Machine-learning estimates, not calculations

When the orthorhombic Sb₂S₃(100)/GaSe(0001) (P6₃/mmc) interface is calculated with ML-predicted r2SCAN+rVV10, the work of interfacial separation is 0.2 J/m^2.

We ran ML-predicted r2SCAN+rVV10 on a film of Sb(0001) on C-terminated Ti₃AlC(001) (remark: this method has passed no lab check, and failed one on pairs that react) and found that its work of separation (WoS) is 1.2 J/m^2.

When the tetragonal NbAs(101)/rhombohedral RbYS₂(0001) interface is calculated with ML-predicted r2SCAN+rVV10 (remark: this method failed a lab check: work of separation), the work of interfacial separation is 0.26 J/m^2.

When Fm-3m CaS(100) on Cmce BaB2Se6(001) is calculated with ML-predicted r2SCAN+rVV10, the work of interfacial separation is 0.28 J/m^2.